Surrogate-model predictions

Formula & Theory & Remark & Work of separation [J/m²] \\
\hline
hexagonal C(0001) on ZrRh3(100) & ML-estimated r2SCAN+rVV10 & - & 1.14 \\
YAg(110) on B(11-20) & ML-estimated r2SCAN+rVV10 & this method failed a lab check: work of separation & 3.41 \\
YZn(100) on WO3(001) & ML-estimated r2SCAN+rVV10 & this method failed a lab check: work of separation & 3.15 \\
Ce(001) deposited on MoSi2(001) & ML-estimated r2SCAN+rVV10 & this method has passed no lab check, and failed one on pairs that react & 3.4 \\
HfB2(10-11) on AgScO2(01-12) & ML-estimated r2SCAN+rVV10 & this method failed a lab check: work of separation & 2.1 \\
NiAl(110) on ThNi2(10-11) & ML-estimated r2SCAN+rVV10 & - & 2.89 \\
ScRh3(111) on Ba2PCl(0001) & ML-estimated r2SCAN+rVV10 & this method failed a lab check: work of separation & 0.77 \\
B13C2(0001) on TiSb2(112) & ML-estimated r2SCAN+rVV10 & - & 2.96 \\
La2O2Se(0001) on TlSe(100) & ML-estimated r2SCAN+rVV10 & - & 0.41 \\
Zn(0001) on cubic GeTe(100) & ML-estimated r2SCAN+rVV10 & this method failed a lab check: work of separation & 0.67 \\
BaHCl(101) on Ca3Ti2O7(100) & ML-estimated r2SCAN+rVV10 & - & 0.5 \\
Ga2Te5(100) on TlInSe2(100) & ML-estimated r2SCAN+rVV10 & - & 0.52 \\
TiIr3(100) on SrZnF4(001) & ML-estimated r2SCAN+rVV10 & this method failed a lab check: work of separation & 1.67 \\
ScTe(10-13) on Rh(110) & ML-estimated r2SCAN+rVV10 & - & 3.79 \\
CuPd(110) deposited on corundum-structured Al2O3(0001) & ML-estimated r2SCAN+rVV10 & this method failed a lab check: a work of adhesion's change between two substrates & 1.39 \\
I4/mcm TiSb2(101) on Pm-3m NbIr3(100) & ML-estimated r2SCAN+rVV10 & - & 3.97 \\
V(110) deposited on MoN(10−11) & ML-estimated r2SCAN+rVV10 & this method has passed no lab check, and failed one on pairs that react & 5.18 \\
Pm-3m HoRh(111) on Pm-3m FeNi3(111) & ML-estimated r2SCAN+rVV10 & - & 3.54 \\
Pm-3m LaSn3(100) on Pnma SrCaGe(100) & ML-estimated r2SCAN+rVV10 & this method failed a lab check: work of separation & 1.13 \\
PdSi(111) on AlInN2(010) [wurtzite (10-10)] & ML-estimated r2SCAN+rVV10 & this method failed a lab check: work of separation & 2.62 \\
Co2Si(001) on ScAs(100) & ML-estimated r2SCAN+rVV10 & - & 1.9 \\
RuAl2(001) on InGaP2(001) [zincblende (100)] & ML-estimated r2SCAN+rVV10 & - & 1.87 \\
F-43m TiCoSb(110) on P63/mmc WS2(0001) & ML-estimated r2SCAN+rVV10 & - & 0.62 \\
NiS(11-20) on Sb2S3(100) & ML-estimated r2SCAN+rVV10 & this method failed a lab check: work of separation & 0.39 \\